Calculated results with some random noise added

1. garnet Y3Al5O12, As atom at an interstitial site [-1]: approximate r2SCAN (remark: In r2SCAN a form with the displaced host atom further from the guest, or the host further rearranged, lies up to 0.4 eV below the lowest compact form; The lowest form's or the saddle's largest moves, in the smaller cell and then in HSE06, add up to over 0.8 Å, so HSE06's value is less sure) rate-limiting migration barrier (in all three dimensions) 0.73 eV
2. monoclinic ZrO2, Ga occupying one Zr site and one Nb atom in place of a host Zr atom on neighbouring sites: approximate HSE06 thermodynamic +1/0 level above the valence band 0.3 eV
3. silicon, Ga_Si-Se_Si complex: approximate HSE06 complex binding energy, Ga_Si(-1) + Se_Si(+1) → Ga_Si–Se_Si(0) 1.14 eV
4. sapphire (Al2O3), V_Al vacancy beside Ge substituting for Al: approximate HSE06 (remark: Ge_Al–v_Al can rearrange into a lower defect; v_Al can rearrange into a lower defect) reaction energy gain for Ge_Al(+1) + v_Al(-3) → Ge_Al–v_Al(-2) 1.83 eV
5. HfZrO4 (Pc), B interstitial in the +3 charge state, ordered ferroelectric: approximate r2SCAN migration enthalpy (along [1 0 0]) 0.65 eV
6. rhombohedral LaAlO3 (R-3c), Ca_La-Mg_Al pair: approximate HSE06 pair binding energy (Ca_La(0) + Mg_Al(0) → Ca_La–Mg_Al(0)) 0.58 eV
7. zinc-blende InP, O_P-V_In complex: approximate HSE06 (remark: O_P–v_In can rearrange into a lower defect; v_In can rearrange into a lower defect) binding energy (positive if they attract) (O_P(+1) + v_In(-2) → O_P–v_In(-1)) 1.23 eV
8. wurtzite ZnO, Sn atom at an interstitial site [+4]: approximate r2SCAN (remark: r2SCAN's barrier changed by +0.32 eV from the smaller supercell to the larger, so it may not be converged in the cell's size; In r2SCAN another form that isn't compact lies up to 0.3 eV below the one that the barrier counts from) rate-limiting migration barrier (within the (0 0 1) plane) 1.54 eV
9. monoclinic HfO2 (P21/c), Ca_Hf-In_Hf complex: approximate HSE06 (remark: the host may rearrange around Ca_Hf–In_Hf(0); the host may rearrange around Ca_Hf–In_Hf(-1)) ε(0/-1) above the valence band maximum 0.92 eV
10. bulk 2H-WS2, Re_W-V_S complex: approximate HSE06 (remark: the donor level of Re_W is probably too deep) binding energy of the pair in charge state 0 1.42 eV
11. wurtzite AlN, 1NN complex of a single Mg atom replacing Al with Li substituting for Al: approximate HSE06 -2/-3 charge-state transition energy above the VBM 2.36 eV
12. rutile SnO2, complex of Nb replacing a Sn atom and a missing Sn atom: approximate HSE06 (remark: the host may rearrange around Nb_Sn–v_Sn(0); Nb_Sn–v_Sn can rearrange into a lower defect) ε(0/-2) above the valence band maximum 2.06 eV
13. zinc-blende SiC, B atom occupying a C site: approximate HSE06 transition level above valence band (+1/0) -0.1 eV
14. zinc-blende GaP (F-43m), N on P's site next to Te on P's site: approximate HSE06 neutral complex dissociation energy 0.23 eV
15. rock-salt MgO, complex of substitutional gallium on the magnesium sublattice and a vacant oxygen site: approximate HSE06 thermodynamic 0/-1 level above the valence band 6.14 eV
16. bixbyite In2O3, Mo_In-V_In pair: approximate HSE06 binding energy, neutral complex from neutral partners 4.14 eV
17. sphalerite (ZnS), Zn vacancy and the V_S defect on neighbouring sites: approximate HSE06 (remark: the host may rearrange around v_S–v_Zn(+2); the host may rearrange around v_Zn(+1)) complex binding energy with E_F at the valence band's top 0.99 eV
18. Ti (P63/mmc), copper migration by the vacancy mechanism, hcp, on Ti's site, paired with a vacancy of Ti: approximate r2SCAN migration barrier (within the (0 0 1) plane) 0.91 eV
19. zinc-blende GaAs, Ga on As's site next to In on Ga's site: approximate HSE06 0/-1 level, VBM-referenced 0.97 eV
20. Y2O3, W_int, q = +2, bixbyite, unpaired electrons: 2: approximate r2SCAN migration barrier (in all three dimensions) 2.46 eV
21. low quartz (SiO2), one Hf atom in place of a host Si atom next to C on the O sublattice: approximate HSE06 (remark: C_O–Hf_Si(+3) has rearranged away from the named sites; C_O–Hf_Si(+3) may not be converged; C_O–Hf_Si(+2) may not be converged; the host may rearrange around C_O–Hf_Si(+2); the host may rearrange around C_O–Hf_Si(+3)) +3/+2 thermodynamic level (from VBM) 0.89 eV
22. TiO2 (P42/mnm), vacancy-mediated fluorine diffusion, rutile, on O's site, paired with a vacancy of O, charge +3: approximate HSE06 (remark: The guest and the vacancy have formal charges of one sign, so they may repel, and be kept together only by the definition) activation energy for migration (in all three dimensions) 1.59 eV
23. cubic CaF2, V_F defect next to an interstitial H atom: approximate HSE06 complex binding energy, v_F(+1) + H_i(+1) → v_F–H_i(+2) -0.69 eV
24. InGaZnO4 (P2/m), vacant oxygen site beside hafnium at an indium site, an ordered alloy: approximate HSE06 binding energy (positive if they attract) (Hf_In(+1) + v_O(+2) → Hf_In–v_O(+3)) -0.41 eV